ML-r²SCAN with hybrid band edges predicts that amorphous B2Ti2O7 on GaN (remark: a learned potential made the glass; this method failed a lab check) has an electron tunneling barrier of 1.3 eV.

ML-r²SCAN with hybrid band edges predicts that the gallium nitride–amorphous La₀.₅Hf₀.₅O₁.₅N₀.₁₇ interface (remark: a learned potential made the glass; this method failed a lab check) has an electron tunneling barrier of 1.7 eV.

ML-r²SCAN with hybrid band edges predicts that the ML tungsten diselenide–amorphous Ga₀.₆Sm₀.₄O₁.₅ interface (remark: a learned potential made the glass; this method failed a lab check; 4f levels left out) has an electron tunneling barrier of 1.0 eV.

ML-r²SCAN with hybrid band edges gives the gallium antimonide–amorphous Ti₀.₉B₀.₁O₁.₉₅ interface (remark: a learned potential made the glass; this method failed a lab check) an electron tunneling barrier of 0.8 eV.

ML-r²SCAN with hybrid band edges gives the SiGe–amorphous Hf₀.₉Al₀.₁O₁.₁₉N₀.₅₁ interface (remark: a learned potential made the glass; this method failed a lab check) an electron tunneling barrier of 1.5 eV.

ML-r²SCAN with hybrid band edges predicts that the silicon–amorphous Al₀.₇Y₀.₃O₁.₅ interface (remark: a learned potential made the glass; this method failed a lab check) has an electron tunneling barrier of 1.7 eV.

ML-r²SCAN with hybrid band edges predicts that the SiGe–amorphous Si₀.₇Zr₀.₃O₂ interface (remark: a learned potential made the glass; this method failed a lab check) has an electron tunneling barrier of 2.8 eV.

ML-r²SCAN with hybrid band edges gives the SiGe–amorphous Ga₂Hf₂O₇ interface (remark: a learned potential made the glass; this method failed a lab check) an electron tunneling barrier of 1.1 eV.